# Machine-learning estimates (not calculations)

With ML-r²SCAN, we obtain for Ca₃HfRuO₇ (Pnma) a formation energy per atom of -2.87 eV per atom.